Output of a DFT surrogate for possibly hypothetical materials:

When C4H8BF4NaO (#14) is calculated with ML-r2SCAN+rVV10, the predicted direct-gap volume deformation potential a_V is -2.58 eV.